1. Li1 Zn1(110) surface in Pm-3m: ML-r²SCAN work function φ 3.69 eV
2. Ge16HF31 in P1: ML-r²SCAN ion-clamped dielectric constant (r²SCAN) 2.87
3. dirubidium selenide in Pnma, at T = 300 K: ML-r²SCAN+rVV10 isotopically pure lattice thermal conductivity 0.54 W/(m·K)
4. Cr1 O6 Rh3(010) surface in Pc, from the bulk band edges: ML-r²SCAN+U ionization potential 5.73 eV
5. As6 N1 Ti2 in P4/mmm: ML-r²SCAN E_form -0.39 eV atom⁻¹
6. Mg2 S8 Ti1 Y3 in R-3m, C_S defect, at the chemical potential limit most favorable to the defect: ML-r²SCAN+rVV10 with HSE06 band edges (remark: further charges may be stable) formation energy (E_F = E_g/2) 3.69 eV
7. amorphous Ge27Ga8Se41S24: ML-r²SCAN (remark: a learned potential made the glass) low-frequency dielectric constant 9.1
8. SrGeO₃–La₀.₅Bi₀.₅ScO₃ heterointerface grown on AgNbO₃(001): an ML model of a dielectric-dependent hybrid + spin-orbit coupling (remark: this method failed a lab check) band offset CBM(second layer) − CBM(first layer) 2.37 eV